Estimates, from a fitted model

For each compound: ML-estimated volume per atom [Å³ per atom]; ML-estimated highest optical phonon frequency [cm⁻¹]; ML-estimated melting point T_m [K]; ML-estimated total thermal conductivity [W/m·K]; ML-estimated Youngs modulus [GPa]
K3AlSb2: 36 344 957 1.12 21
AgPH12C6S0.8O0.2N3: 10.6 3010 448 1.48 15
K2Ti5Ag8O9: 14.1 569 1469 2.55 120
Li2AsSe2: 21 373 856 1.29 41
NiH4SO6: 9.0 3181 767 2.94 68
Cu2Mg5Ti8O22F2: 10.5 827 1803 3.04 200
BaTaF7: 14.4 659 928 1.58 58
TbAl13 (space group Fm-3c): 17.9 350 1067 41.6 110
ErCuSi3: 16.8 404 1361 22.9 160
Hg2GdInSe5: 27 225 1138 0.59 46
LiBr0.95Cl0.05: 21 189 805 1.39 40
RbFeN2O7: 14.1 1417 714 2.04 39
NaFe13: 12.7 344 1493 24.9 170
VRh2Al: 13.6 306 1871 9.5 260
ErH5C4MoN2O7: 11.6 3028 723 1.88 41
Li4Re6O11: 10.2 668 1604 7.3 200
Y2Al: 27 248 1398 6.1 78
Ho5As3: 24 208 2307 4.35 110
LaF2: 16.8 338 1637 13.8 90
KMnAsO4: 15.1 895 1292 2.27 64
Fe2As2Pb4Br2O17: 15.5 874 997 1.40 63
HfBiPd (space group F-43m): 21 177 1494 5.5 90
Co4Si4Tm: 13.1 478 1764 21.4 250
BaZr0.9Fe0.1O3: 14.5 662 2471 4.18 220
Ni2.46Rh0.54S4: 15.4 379 1264 5.3 110
ClCrO4: 16.9 1048 411 2.66 22
Tl2CdSnTe3.95S0.05: 32 200 913 0.406 29
Ru0.87Ir0.13Se2: 17.6 299 1626 6.5 220
CsPr0.3Nd0.7Cr2O8: 17.1 974 1315 1.90 45
FeH6O6S2N2Cl2: 12.0 2932 516 1.60 31
Er2NiB4O10 (space group P2_1/c): 9.0 1272 1678 4.21 250
MgAl3Si2: 18.0 385 927 23.7 80